Values estimated by a neural network for real and hypothetical materials.

## Mg30SrZnO32 [P4/mmm]
ML-r²SCAN results
average lattice thermal conductivity κ_L at 300 K without isotope scattering (Boltzmann transport equation, r2SCAN): 20.6 W m⁻¹ K⁻¹

## Mg3Mn2PtO9 [R-3m], (10-14) surface, from the bulk band edges
ML-HSE06 results
ionization energy: 7.51 eV

## Sr3Al2P4 [C2/c], Si_{Al} defect
ML-DD-RSH-CAM results
remark: further charges may be stable
charge-state transition level (+1/0) referenced to the VBM: 1.96 eV

## a-Si19Al14.7Zr2.1O64.2
ML-r2SCAN+rVV10 results
remark: a learned potential made the glass
formation energy E_f: -3.07 eV/atom

## BaAgSb [P63/mmc], H_{i} defect
ML-HSE06 results
remark: further charges may be stable
charge-state transition level (0/-1) referenced to the VBM: 0.00 eV

## CaAgAs [P63mc], V_{Ag} defect, under the most favorable growth conditions for the defect
ML-r2SCAN with HSE06 band edges results
remark: further charges may be stable
formation energy (E_F = E_g/2): -0.34 eV

## largely disordered Ni3Hf–amorphous SiO2 interface
ML-r²SCAN results
remark: a learned potential made the glass; this method failed a lab check
effective work function (EWF): 3.89 eV

## interface of SiGe (Ge fraction 0.25) with SiGe (Ge fraction 0.28125) on Si0.5Ge0.5(001)
ML-HSE06 with spin–orbit coupling results
remark: this method failed a lab check
conduction-band edge of the second layer above that of the first layer: 0.03 eV